Rough figures, taken from calculations and perturbed at random

approximate HSE06 predicts that the nearest-neighbour pair of Li at an interstitial site and substitutional Al on the Hf site in monoclinic HfO2 has a binding energy for E_F pinned at mid-gap of 0.99 eV.